Properties predicted by machine learning for materials that may not exist (not simulated directly)

amorphous As95Sc5 oxynitride with 29% N | ML-r2SCAN meta-GGA (remark: a learned potential made the glass) | estimated gap with tail states: 2.45 eV
amorphous Al34Y27Si19Sc20 oxide | ML-r2SCAN meta-GGA (remark: a learned potential made the glass) | estimated gap with tail states: 4.38 eV
amorphous Al23Se62Te15 | ML-r²SCAN+D3 (remark: a learned potential made the glass) | estimated gap without tail states: 1.31 eV
As<sub>18</sub>S<sub>82</sub> glass | ML-r²SCAN+D3 (remark: a learned potential made the glass) | estimated gap without tail states: 2.26 eV
Ge<sub>47</sub>Te<sub>53</sub> glass | ML-r²SCAN+D3 (remark: a learned potential made the glass) | estimated gap without tail states: 0.95 eV
As<sub>8</sub>Ge<sub>9</sub>Se<sub>32</sub>Te<sub>51</sub> glass | ML-r²SCAN+D3 (remark: a learned potential made the glass) | estimated gap without tail states: 1.12 eV
amorphous Si92Sr8 oxynitride with 17% N | ML-r2SCAN meta-GGA (remark: a learned potential made the glass) | estimated gap with tail states: 3.72 eV
Ge<sub>23</sub>Se<sub>71</sub>Si<sub>6</sub> glass | ML-HSE06 hybrid DFT (remark: a learned potential made the glass) | estimated gap without tail states: 2.41 eV
SiScTiO<sub>x</sub>N<sub>y</sub> glass (Si:Sc:Ti = 65:30:5, O:N = 94:6) | ML-HSE06 hybrid DFT (remark: a learned potential made the glass) | estimated gap with tail states: 4.45 eV
Ga<sub>39</sub>Ge<sub>15</sub>Sb<sub>27</sub>Te<sub>19</sub> glass | ML-r²SCAN+D3 (remark: a learned potential made the glass) | estimated gap without tail states: 1.22 eV
Sb<sub>41</sub>Se<sub>51</sub>Si<sub>8</sub> glass | ML-HSE06 hybrid DFT (remark: a learned potential made the glass) | estimated gap without tail states: 1.78 eV
SiAlScO<sub>x</sub>N<sub>y</sub> glass (Si:Al:Sc = 38:37:25, O:N = 79:21) | ML-HSE06 hybrid DFT (remark: a learned potential made the glass) | estimated gap with tail states: 4.39 eV
amorphous Ge33Si12Se26Te29 | ML-HSE06 hybrid DFT (remark: a learned potential made the glass) | estimated gap without tail states: 1.65 eV
SiTiO<sub>x</sub>N<sub>y</sub> glass (Si:Ti = 95:5, O:N = 86:14) | ML-r2SCAN meta-GGA (remark: a learned potential made the glass) | estimated gap with tail states: 2.64 eV
As<sub>33</sub>Sb<sub>10</sub>Se<sub>47</sub>Si<sub>10</sub> glass | ML-r²SCAN+D3 (remark: a learned potential made the glass) | estimated gap without tail states: 1.69 eV
As<sub>40</sub>Ge<sub>12</sub>S<sub>48</sub> glass | ML-r²SCAN+D3 (remark: a learned potential made the glass) | estimated gap without tail states: 1.91 eV
Si<sub>0.88</sub>Sr<sub>0.12</sub>O<sub>1.88</sub> glass | ML-HSE06 hybrid DFT (remark: a learned potential made the glass) | estimated gap with tail states: 5.53 eV
SiScAlLaO<sub>x</sub>N<sub>y</sub> glass (Si:Sc:Al:La = 76:10:9:5, O:N = 69:31) | ML-HSE06 hybrid DFT (remark: a learned potential made the glass) | estimated gap with tail states: 4.40 eV
La<sub>0.53</sub>Si<sub>0.47</sub>O<sub>1.735</sub> glass | ML-r2SCAN meta-GGA (remark: a learned potential made the glass) | estimated gap with tail states: 4.51 eV
amorphous Ge26As7Sb18Se49 | ML-HSE06 hybrid DFT (remark: a learned potential made the glass) | estimated gap without tail states: 1.74 eV
SiScO<sub>x</sub>N<sub>y</sub> glass (Si:Sc = 94:6, O:N = 92:8) | ML-r2SCAN meta-GGA (remark: a learned potential made the glass) | estimated gap with tail states: 3.99 eV
AlSiTiO<sub>x</sub>N<sub>y</sub> glass (Al:Si:Ti = 55:39:6, O:N = 60:40) | ML-HSE06 hybrid DFT (remark: a learned potential made the glass) | estimated gap with tail states: 3.36 eV
Si<sub>0.54</sub>Al<sub>0.24</sub>Mg<sub>0.22</sub>O<sub>1.66</sub> glass | ML-HSE06 hybrid DFT (remark: a learned potential made the glass) | estimated gap with tail states: 5.53 eV
Si<sub>0.63</sub>Ti<sub>0.22</sub>Y<sub>0.15</sub>O<sub>1.925</sub> glass | ML-HSE06 hybrid DFT (remark: a learned potential made the glass) | estimated gap with tail states: 4.69 eV
amorphous Mg50Sb50 oxynitride with 32% N | ML-r2SCAN meta-GGA (remark: a learned potential made the glass) | estimated gap with tail states: 2.19 eV
amorphous Sb19Ge15Se36As30 | ML-r²SCAN+D3 (remark: a learned potential made the glass) | estimated gap without tail states: 1.36 eV
As<sub>38</sub>Ge<sub>6</sub>Se<sub>56</sub> glass | ML-r²SCAN+D3 (remark: a learned potential made the glass) | estimated gap without tail states: 1.72 eV
Sb<sub>25</sub>Se<sub>11</sub>Si<sub>9</sub>Te<sub>55</sub> glass | ML-r²SCAN+D3 (remark: a learned potential made the glass) | estimated gap without tail states: 1.14 eV
Ti<sub>0.5</sub>La<sub>0.39</sub>Si<sub>0.11</sub>O<sub>1.805</sub> glass | ML-HSE06 hybrid DFT (remark: a learned potential made the glass) | estimated gap with tail states: 4.55 eV
YSiO<sub>x</sub>N<sub>y</sub> glass (Y:Si = 61:39, O:N = 88:12) | ML-HSE06 hybrid DFT (remark: a learned potential made the glass) | estimated gap with tail states: 4.70 eV
Al<sub>0.66</sub>Mg<sub>0.21</sub>Sc<sub>0.13</sub>O<sub>1.395</sub> glass | ML-r2SCAN meta-GGA (remark: a learned potential made the glass) | estimated gap with tail states: 4.03 eV
amorphous La49Ta40N6Ti5 oxide | ML-r2SCAN meta-GGA (remark: a learned potential made the glass) | estimated gap with tail states: 3.75 eV